Values estimated by a neural network for possibly hypothetical materials (not first-principles results)

non-crystalline Te-Sb-Si (26 at.% Sb and 14 at.% Si, balance Te) was studied in ML-HSE (remark: a learned potential made the glass), where its estimated E$_{g}$ excluding tail states equals 1.47 eV.